Estimates for ideal, clean interfaces

Q: What does surrogate r2SCAN+rVV10 give for TbZn (100) on a TaSi₂ (101̄0) substrate?
A: The work of separation W_sep is 3.54 J/m2.

Task: estimate the surrogate r2SCAN+rVV10 result for SmRh (111) on a Ti₃Al (0001) substrate.
Answer: work of separation W_sep 3.64 J/m2